Estimated by a model fitted to DFT

| Compound | Symmetry | System | Method | Remark | Result |
|---|---|---|---|---|---|
| zinc-blende ZnS | - | In at the Zn position paired with Cu in an interstitial position | surrogate HSE06 | shallow levels aren't counted | (0/2+) defect level above the top of the valence band 2.32 eV |
| monoclinic HfO2 | P2_1/c | As at the O position paired with Ta at the Hf position | ML-HSE06 | shallow levels aren't counted | (6+/8+) defect level above the top of the valence band 0.72 eV |
| baddeleyite (ZrO2) | - | Y at the Zr position paired with an O self-interstitial | surrogate HSE06 | shallow levels aren't counted | (-/+) defect level above the top of the valence band 1.24 eV |
| theta-Al2O3 | - | As at the Al position paired with W at the Al position | ML-HSE06 | shallow levels aren't counted | (4+/5+) defect level above the top of the valence band 0.98 eV |
| fluorite CaF2 | - | Be at the Ca position paired with N at the F position | estimated HSE06 | shallow levels aren't counted | (-/0) defect level above the top of the valence band 3.93 eV |
| wurtzite GaN | P63mc | Hf on Ga's site next to Zr on Ga's site | ML-HSE06 | shallow levels aren't counted | (+/2+) defect level above the top of the valence band 3.01 eV |
| rutile TiO2 | P42/mnm | Mg on Ti's site next to interstitial Co | surrogate HSE06 | shallow levels aren't counted | (-/0) defect level above the top of the valence band 2.47 eV |
| molybdenite (MoS2) | P6_3/mmc | Ag at the Mo position paired with N at the S position | surrogate HSE06 | shallow levels aren't counted | (2-/-) defect level above the top of the valence band 0.85 eV |